Output of a DFT surrogate for materials that may not exist (not simulated directly):

a Si1−xGex (x = 0.9375)/Si1−xGex (x = 0.8125) heterostructure grown on Si0.375Ge0.625(001) was studied in ML-HSE06 with spin–orbit coupling (remark: this method failed a lab check), where its barrier height for electrons going from Si0.0625Ge0.9375 to Si0.1875Ge0.8125 equals -0.02 eV.
an InxAl1−xSb (x = 0.625)/InxGa1−xSb (x = 0.6875) heterostructure grown on In0.5625Al0.4375Sb(001) was studied in ML-HSE06 with spin–orbit coupling (remark: this method failed a lab check), where its barrier height for electrons going from In0.625Al0.375Sb to In0.6875Ga0.3125Sb equals -0.49 eV.
Within ML-HSE06 with spin–orbit coupling, GaAs0.9375P0.0625/Hg0.5Zn0.5S0.9375Se0.0625 on AlSb(001) (remark: this method failed a lab check) is found to have a barrier height for electrons going from GaAs0.9375P0.0625 to Hg0.5Zn0.5S0.9375Se0.0625 of -0.18 eV.
Al0.375Ga0.625P/AlP on ZnSe(001) was studied in ML-HSE06 with spin–orbit coupling (remark: this method failed a lab check), where its barrier height for electrons going from Al0.375Ga0.625P to AlP equals -0.27 eV.
Within ML-HSE06 with spin–orbit coupling, an InxGa1−xAs (x = 0.6875)/AlSb heterostructure grown on CdTe(110) (remark: this method failed a lab check) is found to have a barrier height for electrons going from In0.6875Ga0.3125As to AlSb of 1.71 eV.
an AlN/InxAl1−xN (x = 0.25) heterostructure grown on ZnO(10−10) was studied in ML-HSE06 with spin–orbit coupling (remark: this method failed a lab check), where its barrier height for electrons going from AlN to In0.25Al0.75N equals -1.07 eV.
a CdTe/HgxZn1−xTe (x = 0.5) heterostructure grown on CdTe(110) was studied in ML-HSE06 with spin–orbit coupling (remark: this method failed a lab check), where its barrier height for electrons going from CdTe to Hg0.5Zn0.5Te equals -0.56 eV.
Within ML-HSE06 with spin–orbit coupling, an InxGa1−xAs (x = 0.5625)/GaSb heterostructure grown on InAs0.1875Sb0.8125(110) (remark: this method failed a lab check) is found to have a barrier height for electrons going from In0.5625Ga0.4375As to GaSb of 0.86 eV.
a MgSe1−xTex (x = 0.9375)/CdTe heterostructure grown on Zn0.125Cd0.875Te(001) was studied in ML-HSE06 with spin–orbit coupling (remark: this method failed a lab check), where its barrier height for electrons going from MgSe0.0625Te0.9375 to CdTe equals -0.95 eV.
Within ML-HSE06 with spin–orbit coupling, a Ge/Al0.375Ga0.625As0.125P0.875 heterostructure grown on GaAs(001) (remark: this method failed a lab check) is found to have a barrier height for electrons going from Ge to Al0.375Ga0.625As0.125P0.875 of -0.08 eV.
Al0.625Ga0.375As0.9375P0.0625/In0.4375Al0.375Ga0.1875P on GaAs(001) was studied in ML-HSE06 with spin–orbit coupling (remark: this method failed a lab check), where its barrier height for electrons going from Al0.625Ga0.375As0.9375P0.0625 to In0.4375Al0.375Ga0.1875P equals -0.12 eV.
Within ML-HSE06 with spin–orbit coupling, In0.25Ga0.75As0.3125Sb0.6875/Al0.125Ga0.875Sb on InP(001) (remark: this method failed a lab check) is found to have a barrier height for electrons going from In0.25Ga0.75As0.3125Sb0.6875 to Al0.125Ga0.875Sb of 0.41 eV.
Within ML-HSE06 with spin–orbit coupling, In0.3125Ga0.6875As0.25Sb0.75/In0.0625Ga0.9375P0.0625Sb0.9375 on Al0.5Ga0.5As(001) (remark: this method failed a lab check) is found to have a barrier height for electrons going from In0.3125Ga0.6875As0.25Sb0.75 to In0.0625Ga0.9375P0.0625Sb0.9375 of 0.18 eV.
an InxGa1−xP (x = 0.5)/GaAs1−xPx (x = 0.3125) heterostructure grown on MgS(110) was studied in ML-HSE06 with spin–orbit coupling (remark: this method failed a lab check), where its barrier height for electrons going from In0.5Ga0.5P to GaAs0.6875P0.3125 equals -0.03 eV.
an In0.1875Al0.6875Ga0.125N/InxGa1−xN (x = 0.0625) heterostructure grown on Al0.25Ga0.75N(0001) was studied in ML-HSE06 with spin–orbit coupling (remark: this method failed a lab check), where its barrier height for electrons going from In0.1875Al0.6875Ga0.125N to In0.0625Ga0.9375N equals -0.39 eV.
an InxAl1−xN (x = 0.3125)/ZnO heterostructure grown on Cd0.125Zn0.875O(0001) was studied in ML-HSE06 with spin–orbit coupling (remark: this method failed a lab check), where its barrier height for electrons going from In0.3125Al0.6875N to ZnO equals -0.28 eV.